# Values estimated by a neural network (not simulated directly)

La2IrI2 (P-3m1) by ML-r²SCAN -> J_s 0.03 T
AlCoFeLi2S5 (P1) by ML-r²SCAN -> J_s 0.01 T
Ag2F6Ni (P2_1/c) by ML-r²SCAN -> J_s 0.00 T
Be4MnO5 (R3m) by ML-r2SCAN+U -> J_s 0.00 T